Calculated results with some random noise added

Formula	System	Theory	Remark	Thermodynamic +2/0 level above the valence band [eV]
monoclinic HfO2	C substituting for O next to In on the Hf site	approximate HSE06	the host may rearrange around C_O–In_Hf(+2)	3.23